Estimates for ideal, clean interfaces

We ran ML-predicted r2SCAN+rVV10 on NbRu (111) [P4/mmm]/ZnGeN2 (010) [Pna21] (remark: this method failed a lab check: work of separation) and found that its work of separation is 3.64 J/m².

We ran ML-predicted r2SCAN+rVV10 on R-3c FeBO3(10-11) on Pnma PbBr2(100) and found that its work of separation is 0.65 J/m².